Predictions of a model fitted to DFT for real and hypothetical materials (not calculations)

Calculations on K2Al2P2O7 (P-3m1) with ML-DFT (r2SCAN) yield an effective mass of holes in the a–b plane of 6.9 mₑ.
Calculations on Al₃In₂Ga₃O₁₂ (R3, no. 146) with ML-DFT (r2SCAN) yield an effective mass of holes in the a–b plane of 6.0 mₑ.
Calculations on Sr₂CaPN (P4/mmm, no. 123) with ML-r2SCAN+rVV10 yield an effective mass of holes in the a–b plane of 0.42 mₑ.
With ML-r2SCAN+rVV10, we obtain for K₄SiS₄ (P4₂/nmc, no. 137) an effective mass of holes in the a–b plane of 4.9 mₑ.